Rough figures, taken from calculations and perturbed at random.

If you need the E_seg (relative to bulk Si0.5Ge0.5) for a substitutional Sn impurity (Ge or Si site) at the Si0.5Ge0.5-on-Si(110) interface (1.19 x 10^14 cm^-2) (remark: the alloy is an ordered stand-in), approximate r2SCAN gives 0.0 eV.
Next is the Ge/Si0.25Ge0.75(001) heterojunction with an interfacial Ge or Si atom replaced by P (1.59 x 10^14 cm^-2) (remark: the alloy is an ordered stand-in), where approximate HSE06 puts the energy of segregation from the germanium interior to the interface at about -0.1 eV.
Approximate r2SCAN | Co hopping between interstitial positions in BN (P6_3/mmc, hexagonal, 1+ charge state, unpaired electrons: 2) | ΔE_m for migration in the (0 0 1) plane | about 0.35 eV
Property: work of separation per unit area; system: an orthorhombic Ga(001)/orthorhombic ZrGe2(010) stack; approximate r2SCAN+rVV10 value: about 2.40 J m-2.
We report the approximate HSE06 + spin-orbit coupling CBO (Al0.75Ga0.25As relative to AlAs) for the AlAs–AlGaAs (75% Al) heterointerface, (001) orientation, at the in-plane lattice constant of Al0.25Ga0.75As as 0.28 eV.
In approximate r2SCAN with hybrid band edges, the valence-band offset ΔE_v (hole barrier) associated with the amorphous B2O3–SiGe interface (remark: a learned potential made the glass; this method failed its lab check) is about 5.63 eV.
For a system consisting of the Σ5(310) boundary of Cu co-doped with C in interstitial site 2 and S in place of Cu at the spacious site, with the compressed atomic site left vacant, the approximate r2SCAN (Ansatz, relaxing) energy of segregation per defect is about -1.01 eV.
Density functional theory with approximate r2SCAN+rVV10 with HSE06 band edges puts the VBO (WS2 relative to PdS2) for PdS2/WS2 bilayer (remark: this method failed a lab check: barrier for holes) at -0.05 eV.
Note that the approximate HSE06 E_bind (positive if bound) for neutral defects for C on N's site next to Zn on Ga's site in wurtzite GaN (P63mc) is about 1.35 eV.
Property: E_bind (positive if bound) for Fermi energy at mid-gap; system: Al at the Si position next to Na at an interstitial site (Al_Si–Na_i) in quartz (SiO2) (P3_221); approximate HSE06 value: 1.44 eV.
At the approximate HSE06 level, the E_bind (positive if bound) for neutral defects for Al at the Zn position next to a Zn vacancy (Al_Zn–V_Zn) in zincite (ZnO) is about 2.57 eV.
Note on an orthorhombic Ag2SO4(001)/cubic CaF2(111) junction: CBO (Ag2SO4 relative to CaF2) with approximate r2SCAN+rVV10 with HSE06 band edges is -3.51 eV.
Note that the approximate r2SCAN with HSE06 band edges Φ_Bn for Pt2Ga3 deposited on InP(001) (remark: this method failed its lab check) is 0.62 eV.
If you need the E_bind (positive if bound) for neutral defects for C on S's site next to N on S's site in 2H-MoS2 (P63/mmc), approximate HSE06 gives about 0.8 eV.
For Cl at the Se position next to Mo at the W position (Cl_Se–Mo_W) in 2H-WSe2 (P6_3/mmc), the approximate r2SCAN minimum computed energy of the pair at 4.14 Å relative to the pair at its shortest separation (total charge +1) is about 0.04 eV.
Going by approximate r2SCAN, the unrelaxed interfacial separation energy per unit area for amorphous Al2O3 with a crystalline WZrC2 metal gate, with 2 O/nm² at the interface (remark: a learned potential made the glass) should be about 2.84 J m-2.
